Learned estimates of DFT results for real and hypothetical materials.

- Fe5Rh6Al (C2/m): ML-r²SCAN daylight transmission at 10 nm thickness 14.8 %